{"formula": "Pb5(PO4)3Cl", "sg": "Pna21, orthorhombic", "xc": "ML-r2SCAN shifted to the HSE06 gap + spin-orbit coupling", "V-number": 26.3}
{"formula": "Ge13H15ClO", "sg": "P21, monoclinic", "xc": "ML-r2SCAN+rVV10 shifted to the HSE06 gap", "V-number": 8.1}
{"formula": "Sr7H12At2", "sg": "P-6, hexagonal", "xc": "ML-r2SCAN shifted to the HSE06 gap", "V-number": 18.8}
{"formula": "Hg2As2S6", "sg": "C2/m, monoclinic", "xc": "ML-r2SCAN+rVV10 shifted to the HSE06 gap", "V-number": 8.5}